Predictions of a model fitted to DFT for known or invented materials (not simulated directly)

Compound, Symmetry, System, Functional, Remark, Result
Hf₃N₂O₃, Cmcm, Se_N center, "an ML model of the study of a defect (r2SCAN, against HSE06's band edges)", further charges may be stable, mid-gap defect formation energy in the most favourable chemical-potential limit 2.25 eV
Al4SiC4, P63mc, "Ni on Al's site, in the growth that favours it most", ML-r2SCAN with HSE06 band edges, further charges may be stable, midgap formation energy 2.89 eV
magnesium oxide (MgO), P6₃mc, "Hᵢ center, optimal growth conditions for forming the defect", ML-r2SCAN+rVV10 with HSE06 band edges, further charges may be stable, midgap formation energy 1.57 eV
RbSbSeTe, R3m, P_Se center, "an ML model of the study of a defect (r2SCAN, against HSE06's band edges)", further charges may be stable, mid-gap defect formation energy in the most favourable chemical-potential limit 0.98 eV
Lu3InO6, R-3, "interstitial Lu, in the growth that favours it most", ML-r2SCAN with HSE06 band edges, further charges may be stable, midgap formation energy 3.70 eV
lithium yttrium silver sulfide (LiY₂AgS₄), P2/m, "Se_S center, optimal growth conditions for forming the defect", ML-r2SCAN with HSE06 band edges, further charges may be stable, midgap formation energy 0.41 eV
silver magnesium bismuth telluride (AgMg₂BiTe₄), I4̄2m, "Mg_Ag center, optimal growth conditions for forming the defect", ML-r2SCAN+rVV10 with HSE06 band edges, further charges may be stable, midgap formation energy 0.19 eV
Sn2O(SO4), P-421c, "Sb on Sn's site, in the growth that favours it most", ML-r2SCAN with HSE06 band edges, further charges may be stable, midgap formation energy 0.85 eV